A fitted model's guesses for possibly hypothetical materials (not calculations)

When orthorhombic CuSiO$_{3}$ (space group #62) (for T = 300 K) is calculated with ML-r²SCAN, the isotopically pure lattice thermal conductivity is 11.6 W/(m K). We ran ML-r²SCAN+rVV10 on tetragonal Cs$_{2}$SeBr$_{2}$Cl$_{4}$ (space group #139) (for T = 300 K) and found that its isotopically pure lattice thermal conductivity is 0.63 W/(m K). We ran ML-r²SCAN+U on monoclinic CoFeSc$_{2}$O$_{6}$ (space group #14) (for T = 300 K) and found that its isotopically pure lattice thermal conductivity is 5.9 W/(m K). We ran ML-r²SCAN on rhombohedral Mg$_{3}$NiO$_{4}$ (space group #166) (for T = 300 K) and found that its isotopically pure lattice thermal conductivity is 25.3 W/(m K). When KTa5O13 (space group Pbcm) (at 300 K) is calculated with ML-r²SCAN, the isotopically pure lattice thermal conductivity is 2.58 W/(m K). When tetragonal Tl$_{4}$SnSe$_{4}$ (space group #123) (for T = 300 K) is calculated with ML-r²SCAN+rVV10, the isotopically pure lattice thermal conductivity is 0.37 W/(m K). When orthorhombic ordered Zn$_{0.5}$Cd$_{0.5}$Se (space group #26) (for T = 300 K) is calculated with ML-r²SCAN+rVV10, the isotopically pure lattice thermal conductivity is 5.6 W/(m K). We ran ML-r²SCAN on monoclinic Cu$_{2}$SnPbF$_{12}$ (space group #10) (for T = 300 K) and found that its isotopically pure lattice thermal conductivity is 1.63 W/(m K). When hexagonal SrCrBi$_{2}$B$_{2}$O$_{10}$ (space group #173) is calculated with ML-r²SCAN, the mean lattice thermal conductivity with one isotope of each element at 300 K by the Boltzmann equation in r2SCAN is 1.50 W/(m K). We ran ML-r²SCAN on orthorhombic Ba$_{2}$(CO$_{3}$)F$_{2}$ (space group #60) (for T = 300 K) and found that its isotopically pure lattice thermal conductivity is 1.35 W/(m K). We ran ML-r²SCAN+U on GdAsO4 (space group P21/c) (at 300 K) and found that its isotopically pure lattice thermal conductivity is 2.74 W/(m K). When rhombohedral Na$_{4}$Sn$_{2}$Si$_{3}$O$_{12}$ (space group #167) (for T = 300 K) is calculated with ML-r²SCAN, the isotopically pure lattice thermal conductivity is 1.64 W/(m K). We ran ML-r²SCAN on trigonal NaLuCl$_{4}$ (space group #143) (temperature: 300) and found that its mean lattice thermal conductivity with one isotope of each element at 300 K by the Boltzmann equation in r2SCAN is 0.64 W/(m K). We ran ML-r²SCAN on tetragonal BaMn$_{2}$As$_{2}$ (space group #139) (for T = 300 K) and found that its isotopically pure lattice thermal conductivity is 3.8 W/(m K). When tetragonal Cs$_{2}$AlSiTe$_{3}$Se (space group #113) (temperature: 300) is calculated with ML-r²SCAN, the mean lattice thermal conductivity with one isotope of each element at 300 K by the Boltzmann equation in r2SCAN is 0.58 W/(m K). When Rb2MgGeSe4 (space group I-42m) is calculated with ML-r²SCAN, the mean lattice thermal conductivity with one isotope of each element at 300 K by the Boltzmann equation in r2SCAN is 1.59 W/(m K). When tetragonal Ra$_{2}$SrTi$_{2}$O$_{7}$ (space group #139) (for T = 300 K) is calculated with ML-r²SCAN, the isotopically pure lattice thermal conductivity is 3.8 W/(m K). When tetragonal Cd$_{3}$Ca$_{17}$O$_{20}$ (space group #81) is calculated with ML-r²SCAN, the mean lattice thermal conductivity with one isotope of each element at 300 K by the Boltzmann equation in r2SCAN is 7.7 W/(m K). We ran ML-r²SCAN+rVV10 on orthorhombic Mg$_{2}$NH (space group #61) (temperature: 300) and found that its mean lattice thermal conductivity with one isotope of each element at 300 K by the Boltzmann equation in r2SCAN is 8.8 W/(m K). We ran ML-r²SCAN on spinel Sc$_{2}$MgTe$_{4}$ (for T = 300 K) and found that its isotopically pure lattice thermal conductivity is 4.1 W/(m K). We ran ML-r²SCAN on Li7NbO6 (space group R3) and found that its mean lattice thermal conductivity with one isotope of each element at 300 K by the Boltzmann equation in r2SCAN is 3.7 W/(m K). When C16H14MnN8 (space group C2/c) is calculated with ML-r²SCAN+rVV10, the mean lattice thermal conductivity with one isotope of each element at 300 K by the Boltzmann equation in r2SCAN is 1.30 W/(m K). We ran ML-r²SCAN on orthorhombic BaZn$_{2}$Si$_{2}$O$_{7}$ (space group #63) (for T = 300 K) and found that its isotopically pure lattice thermal conductivity is 2.80 W/(m K). When orthorhombic Cu$_{2}$Cr$_{3}$TaS$_{8}$ (space group #53) is calculated with ML-r²SCAN, the mean lattice thermal conductivity with one isotope of each element at 300 K by the Boltzmann equation in r2SCAN is 8.7 W/(m K).